Surrogate-model predictions for known or invented materials (not simulated directly).

Fe6Co2Sn3Pd4Au [#36] by ML-DFT (r2SCAN) => plasma frequency ωp 4.4 eV
ScHf2Co [#62] by ML-DFT (r2SCAN) => plasma frequency ωp 1.8 eV
Zr5Si3S [#193] by an ML model of the bands' velocities (r2SCAN, with PBEsol's spin-orbit correction) => unscreened plasma frequency ωp from the r²SCAN functional 2.6 eV
Y2Mg2ScAlGa [#216] by ML-DFT (r2SCAN) => plasma frequency ωp 3.3 eV
V4WPt5 [#123] by ML-DFT (r2SCAN) => plasma frequency ωp 4.2 eV
PbHfAs2 [#166] by ML-DFT (r2SCAN) => plasma frequency ωp 2.1 eV
YNiIrGe2 [#114] by ML-DFT (r2SCAN) => plasma frequency ωp 4.1 eV
Pt4B [P4/nmm] by ML-DFT (r2SCAN) => plasma frequency ωp 6.3 eV
Yb3Co4Sb4 [#71] by ML-DFT (r2SCAN) => plasma frequency ωp 1.6 eV
Sc5PdY4 [#123] by ML-DFT (r2SCAN) => plasma frequency ωp 2.4 eV
Zr2TiAlCr4 [#47] by ML-DFT (r2SCAN) => plasma frequency ωp 2.6 eV
TiSbCo2 [P4/mmm] by ML-DFT (r2SCAN) => plasma frequency ωp 3.5 eV
Sc6Zn23Ge [#225] by ML-DFT (r2SCAN) => plasma frequency ωp 3.1 eV
Ba2Tl2O5 [#123] by ML-DFT (r2SCAN) => plasma frequency ωp 1.4 eV
Hf5Sc35In7Fe32Sn [C222] by ML-DFT (r2SCAN) => plasma frequency ωp 1.8 eV
Sc5WRu6 [Cmmm] by ML-DFT (r2SCAN) => plasma frequency ωp 5.4 eV
Sc2Ga6Ni3BiIr [#127] by ML-DFT (r2SCAN) => plasma frequency ωp 3.7 eV
Sc3Ir4Zn [#229] by ML-DFT (r2SCAN) => plasma frequency ωp 5.3 eV
Li2Ac2Sn3 [#63] by ML-DFT (r2SCAN) => plasma frequency ωp 1.5 eV
Nb3YSi8 [#25] by ML-DFT (r2SCAN) => plasma frequency ωp 2.7 eV
CaAuGaAl2 [#107] by ML-DFT (r2SCAN) => plasma frequency ωp 5.6 eV
Zr3Pd2Zn7 [#166] by ML-DFT (r2SCAN) => plasma frequency ωp 3.7 eV
CaYPd4C2 [#187] by ML-DFT (r2SCAN) => plasma frequency ωp 4.0 eV
DyIr3B2 [#191] by ML-DFT (r2SCAN) => plasma frequency ωp 4.4 eV
As4Al2Bi [C2/c] by ML-DFT (r2SCAN) => plasma frequency ωp 2.6 eV
Sr39Mg6Zr2Be6 [Cmcm] by ML-DFT (r2SCAN) => plasma frequency ωp 1.2 eV
Y2RuIr [#225] by ML-DFT (r2SCAN) => plasma frequency ωp 6.5 eV
Ca4ScAg5 [P4/mmm] by ML-DFT (r2SCAN) => plasma frequency ωp 5.2 eV
Nb5Co2Ru2 [#65] by ML-DFT (r2SCAN) => plasma frequency ωp 3.1 eV
Hf3Mg5AlGa3Cu3Pd7 [P-6m2] by ML-DFT (r2SCAN) => plasma frequency ωp 3.9 eV
Y4V2Ga3C3 [C2/c] by ML-DFT (r2SCAN) => plasma frequency ωp 2.1 eV
Sr3Pd3Cu2 [#63] by ML-DFT (r2SCAN) => plasma frequency ωp 2.9 eV